Learned estimates of DFT results (not simulated directly)

Q: What does ML-HSE06 + spin-orbit coupling give for the ZnO/Al₀.₈₁₂₅Ga₀.₁₈₇₅N interface, strained to In₀.₁₂₅Ga₀.₈₇₅N (0001) (remark: this method failed a lab check)?
A: The conduction band offset E_c(second layer) − E_c(first layer) is 1.3 eV.

Task: estimate the ML-HSE06 + spin-orbit coupling result for In0.9375Al0.0625As0.875Sb0.125/In0.75Ga0.25As on InAs(001) (remark: this method failed a lab check).
Answer: conduction band offset E_c(second layer) − E_c(first layer) -0.1 eV